N3Nb8P3 in I-43d by ML-DFT-r2SCAN => predicted energy band gap 0.00 eV